Within ML-r²SCAN, BeHgSi2P4 (I-4) is found to have an estimated band gap of 1.52 eV.